Surrogate-model predictions

When a substitutional C impurity at the Al site paired with a substitutional Ca impurity at the Al site in aluminium arsenide is calculated with ML-predicted HSE06 hybrid DFT, the complex binding energy (Fermi energy at mid-gap, energy cost of separating the pair) is 0.86 eV.
We ran surrogate HSE06 hybrid DFT on a substitutional C impurity at the O site paired with Be in an interstitial position in monoclinic zirconium(IV) oxide and found that its complex binding energy (Fermi energy at mid-gap, energy cost of separating the pair) is 0.49 eV.
When a substitutional Ti impurity at the Hf site paired with Cu in an interstitial position in monoclinic hafnium(IV) oxide is calculated with ML-predicted HSE06 hybrid DFT, the complex binding energy (neutral defects, energy cost of separating the pair) is 2.06 eV.
When a substitutional Cd impurity at the Al site paired with a substitutional Si impurity at the La site in rhombohedral perovskite lanthanum aluminium oxide is calculated with ML-HSE06 hybrid DFT, the complex binding energy ((Cd_Al-Si_La)^× formed from Cd_Al′ + Si_La^•, energy cost of separating the pair) is 0.67 eV.
We ran estimated HSE06 hybrid DFT on a substitutional Zn impurity at the Ga site paired with Cu in an interstitial position in gallium monoarsenide and found that its complex binding energy ((Zn_Ga-Cu_i)^× formed from Zn_Ga′ + Cu_i^•, energy cost of separating the pair) is 0.51 eV.
When a vacant O site paired with K in an interstitial position in alpha-quartz silicon(IV) oxide is calculated with ML-estimated HSE06 hybrid DFT, the complex binding energy ((Va_O-K_i)′ formed from Va_O^× + K_i′, energy cost of separating the pair) is 0.87 eV.
We ran estimated HSE06 hybrid DFT on a substitutional N impurity at the O site paired with a substitutional Re impurity at the Zr site in hafnium zirconate (Pc, #7) (compositionally ordered alloy) and found that its complex binding energy (Fermi level at the host's own trapped hole's level, energy cost of separating the pair) is -1.8 eV.
We ran surrogate HSE06 hybrid DFT on a substitutional F impurity at the P site paired with a native P interstitial in indium monophosphide and found that its complex binding energy (Fermi energy at the conduction band edge, energy cost of separating the pair) is 2.04 eV.
When a substitutional Ga impurity at the Hf site paired with Co in an interstitial position in hafnon (hafnium(IV) silicate) is calculated with estimated HSE06 hybrid DFT, the complex binding energy ((Ga_Hf-Co_i)′′ formed from Ga_Hf′ + Co_i′, energy cost of separating the pair) is 1.03 eV.
We ran estimated HSE06 hybrid DFT on a substitutional Mg impurity at the Si site paired with K in an interstitial position in 4H-carborundum (P63mc, #186) and found that its complex binding energy (neutral defects, energy cost of separating the pair) is 3.46 eV.
When a substitutional Sc impurity at the Sn site paired with Co in an interstitial position in cassiterite (tin(IV) oxide) is calculated with ML-HSE06 hybrid DFT, the complex binding energy ((Sc_Sn-Co_i)^•• formed from Sc_Sn^× + Co_i^••, energy cost of separating the pair) is 1.6 eV.
When a substitutional Li impurity at the Mg site paired with Cu in an interstitial position in magnesium monoxide is calculated with estimated HSE06 hybrid DFT, the complex binding energy ((Li_Mg-Cu_i)^•• formed from Li_Mg^× + Cu_i^••, energy cost of separating the pair) is 1.73 eV.
We ran ML-predicted HSE06 hybrid DFT on Si at a substitutional site paired with Cl in an interstitial position in diamond (carbon) and found that its complex binding energy ((Si_C-Cl_i)^• formed from Si_C^× + Cl_i^•, energy cost of separating the pair) is 0.32 eV.
We ran estimated HSE06 hybrid DFT on a substitutional Si impurity at the Ga site paired with Li in an interstitial position in beta-gallium sesquioxide and found that its complex binding energy ((Si_Ga-Li_i)^•• formed from Si_Ga^• + Li_i^•, energy cost of separating the pair) is -0.36 eV.
We ran ML-estimated HSE06 hybrid DFT on Ta on Ga's site next to interstitial F in wurtzite GaN (P63mc) and found that its complex binding energy (neutral defects, energy cost of separating the pair) is 3.3 eV.
We ran ML-HSE06 hybrid DFT on a substitutional Lu impurity at the Ga site paired with Na in an interstitial position in CuAu-I ordered GaInAs2 (P-4m2, #115) (compositionally ordered alloy) and found that its complex binding energy (Fermi energy at the conduction band edge, energy cost of separating the pair) is 0.09 eV.